Output of a DFT surrogate for materials that may not exist (not simulated directly):

We ran ML-DFT (r2SCAN) on CaMg6Ir3 in P21/m and found that its degree of spin polarisation at the Fermi energy is 2 %. We ran ML-DFT (r2SCAN) on β-Cs2SO4 and found that its estimated volumetric deformation potential of the energy gap is -6.24 eV. We ran ML-DFT (r2SCAN) on PdPt3Zn2 in C2/m and found that its D(EF) is 0.487 per eV per atom. When NaB(CO3)2 in C2/c is calculated with ML-hybrid DFT (HSE06), the estimated band gap including spin-orbit coupling is 7.26 eV.